Estimated by a model fitted to DFT

Crystal; Space group; System; Theory; Remark; Result
alpha-Al2O3; R-3c; W on Al's site next to interstitial H; ML-estimated HSE06 hybrid DFT; shallow levels aren't counted; transition level above valence band (-1/-2) 7.13 eV
rutile GeO2; -; complex of the copper interstitial and the hydrogen interstitial; surrogate HSE06 hybrid DFT; shallow levels aren't counted; transition level above valence band (+2/+1) 3.27 eV
wurtzite GaN; #186; complex of a germanium atom occupying a gallium lattice site and a manganese atom occupying a gallium lattice site; estimated HSE06 hybrid DFT; shallow levels aren't counted; transition level above valence band (+2/+1) 0.41 eV
diamond cubic Si; -; complex of gold at a substitutional site and the nitrogen interstitial; surrogate HSE06 hybrid DFT; shallow levels aren't counted; transition level above valence band (+1/0) 0.13 eV
monoclinic HfO2; #14; complex of a scandium atom occupying a hafnium lattice site and a silicon atom occupying a hafnium lattice site; surrogate HSE06 hybrid DFT; shallow levels aren't counted; transition level above valence band (-1/-2) 4.89 eV
zincite (ZnO); -; complex of an indium atom occupying a zinc lattice site and the chromium interstitial; ML-predicted HSE06 hybrid DFT; shallow levels aren't counted; transition level above valence band (+3/+2) 0.9 eV
bixbyite In2O3; -; complex of a calcium atom occupying an indium lattice site and a zinc atom occupying an indium lattice site; ML-estimated HSE06 hybrid DFT; shallow levels aren't counted; transition level above valence band (-1/-2) 1.5 eV
hexagonal La2O3; #164; complex of the nitrogen interstitial and the vanadium interstitial; surrogate HSE06 hybrid DFT; shallow levels aren't counted; transition level above valence band (+5/+4) 1.23 eV